Estimated by a model fitted to DFT

film of antifluorite Mg<sub>2</sub>Si (110) on orthorhombic Ag<sub>2</sub>GeS<sub>3</sub> (110); surrogate r2SCAN+rVV10; ideal work of separation 1.34 J/m^2
film of orthorhombic KAuO<sub>2</sub> (010) on PbFCl-type CaHBr (001); surrogate r2SCAN+rVV10; ideal work of separation 0.11 J/m^2
film of hexagonal Re (10-11) on hexagonal PtSb (10-10); surrogate r2SCAN+rVV10; ideal work of separation 2.88 J/m^2
film of rhombohedral ScBO<sub>3</sub> (10-14) on rhombohedral TlBiS<sub>2</sub> (10-14); surrogate r2SCAN+rVV10; ideal work of separation 0.53 J/m^2
P-3m1 Hf2N2S(01-11) on I4/mmm Ba2HfS4(001); surrogate r2SCAN+rVV10; ideal work of separation 0.56 J/m^2
film of fcc Au (110) on orthorhombic Ru<sub>5</sub>Si<sub>3</sub> (110); surrogate r2SCAN+rVV10; ideal work of separation 3.37 J/m^2
film of tetragonal Hf<sub>3</sub>Ge<sub>2</sub> (100) on cubic TiRu (111); surrogate r2SCAN+rVV10; ideal work of separation 4.52 J/m^2
film of cubic TaC (100) on tetragonal Ni<sub>2</sub>B (211); surrogate r2SCAN+rVV10; ideal work of separation 3.36 J/m^2